Surrogate-model predictions for real and hypothetical materials (not first-principles results).

Q: What does ML-r²SCAN+rVV10 give for Bi2Te3 [P-3m1]?
A: The mh* along c is 0.57 m_0.

Task: estimate the ML-r²SCAN+rVV10 result for Sn7Ag8Al14MgTe32P2 [P-1].
Answer: mh* along c 1.39 m_0

Q: What does ML-r2SCAN give for NpNi3Rb2S6 [Fmmm]?
A: The mh* along c is 10.3 m_0.

Task: estimate the ML-r²SCAN+rVV10 result for In2V2Tl4K2Se8S3 [P3m1].
Answer: mh* along c 2.40 m_0

Q: What does ML-r²SCAN+rVV10 give for LiNa2CsBr4 [R3m]?
A: The mh* along c is 5.9 m_0.

Q: What does ML-r2SCAN give for ReLi4Cs2Cl10 [P2/c]?
A: The mh* along c is 6.4 m_0.

Task: estimate the ML-r²SCAN+rVV10 result for TlYGeBr6 [P312].
Answer: mh* along c 1.64 m_0

Task: estimate the ML-r2SCAN result for RhLiBa2H6 [P-3m1].
Answer: mh* along c 1.01 m_0

Q: What does ML-r²SCAN+rVV10 give for AgLuS2 [P-3m1]?
A: The mh* along c is 0.61 m_0.

Q: What does ML-r2SCAN give for GaYTeO6 [P312]?
A: The mh* along c is 3.9 m_0.

Task: estimate the ML-r2SCAN result for ZnMgRb2P2 [P-4m2].
Answer: mh* along c 8.5 m_0

Q: What does ML-r²SCAN+U give for Ca2NbV7O15 [I4/mmm]?
A: The mh* along c is 10.9 m_0.

Task: estimate the ML-r2SCAN result for La2SrO4 [Pnma].
Answer: mh* along c 4.3 m_0

Q: What does ML-r²SCAN+rVV10 give for YPS3 [Pnma]?
A: The mh* along c is 4.0 m_0.

Task: estimate the ML-r2SCAN result for FrIF4 [C2/c].
Answer: mh* along c 7.6 m_0

Q: What does ML-r2SCAN give for Y2RbKO4 [Pmn21]?
A: The mh* along c is 5.4 m_0.

Task: estimate the ML-r²SCAN+rVV10 result for Hf6H6CoN8O4 [C2/c].
Answer: mh* along c 4.4 m_0

Task: estimate the ML-r²SCAN+rVV10 result for PdCs2As2 [Cmcm].
Answer: mh* along c 0.56 m_0

Task: estimate the ML-r²SCAN+rVV10 result for Ta9Po3Pb2SeBr23 [P3m1].
Answer: mh* along c 7.2 m_0

Q: What does ML-r2SCAN give for ScLa3O6 [Cmc21]?
A: The mh* along c is 3.0 m_0.

Q: What does ML-r2SCAN give for Ti3Nd2O8Br2 [Pbcn]?
A: The mh* along c is 3.1 m_0.

Q: What does ML-r²SCAN+rVV10 give for CuRb2AsH [P21/m]?
A: The mh* along c is 3.7 m_0.

Q: What does ML-r2SCAN give for Li2HAt [P4/nmm]?
A: The mh* along c is 1.06 m_0.

Task: estimate the ML-r²SCAN+U+rVV10 result for ZrMnCl6 [R-3].
Answer: mh* along c 8.3 m_0

Q: What does ML-r²SCAN+rVV10 give for Ba2AsI [R-3m]?
A: The mh* along c is 8.5 m_0.

Task: estimate the ML-r2SCAN result for CrLiNa2H6 [P-3m1].
Answer: mh* along c 37 m_0

Q: What does ML-r²SCAN+rVV10 give for CdTbCsS3 [Cmcm]?
A: The mh* along c is 2.54 m_0.

Q: What does ML-r²SCAN+U give for WNi3O6 [R-3]?
A: The mh* along c is 9.1 m_0.

Q: What does ML-r2SCAN give for VLi3Te4 [Pmn21]?
A: The mh* along c is 1.17 m_0.

Q: What does ML-r2SCAN give for CdMgNa3Cs3H10 [I4/mcm]?
A: The mh* along c is 1.17 m_0.

Q: What does ML-r²SCAN+rVV10 give for CoHgCs2Cl6 [I4/mmm]?
A: The mh* along c is 1.19 m_0.

Q: What does ML-r2SCAN give for AgLuMo2O8 [P-3m1]?
A: The mh* along c is 11.6 m_0.